Read every value below as a machine-learned estimate of what the stated method would give, not as a calculation or measurement. Some random noise has been added.

Note on an interstitial Au atom at the junction of Hf3Si2 and Si(111) (remark: an idealized interface): energy of segregation (dopant at the optimal interface site minus dopant in the semiconductor) with ML-predicted r2SCAN is -3.28 eV.
The ML-predicted r2SCAN data give the segregation energy (energy change on moving the dopant from inside the semiconductor to its most stable interface site) for the WNi4/Si(001) interface with interstitial Cl (remark: an idealized interface) as -3.2 eV.
Q: What is the ML-predicted r2SCAN best-site segregation energy for an extra Au atom between lattice sites at the junction of Cu3Se2 and Si(110) (remark: an idealized interface)? A: -2.30 eV.
The table lists the ML-predicted r2SCAN solute segregation energy (energy with the dopant at its preferred interface site less that with it in the semiconductor) for the Al-on-Si substitution at the plane of contact between Cr and Si(111) (remark: an idealized interface) as about -1.5 eV.
We consider PdGa on Si(001) with Zn substituting for Si at the interface (remark: an idealized interface), for which the ML-predicted r2SCAN segregation energy (negative when the best interface site is more stable than a site inside the semiconductor) is about -2.04 eV.
At the ML-predicted r2SCAN level, the segregation energy (minimum dopant energy over interface sites minus its energy within the semiconductor) for H at an interstitial site at the interface of Si(110) with an overlayer of HfGe (remark: an idealized interface) is -1.1 eV.
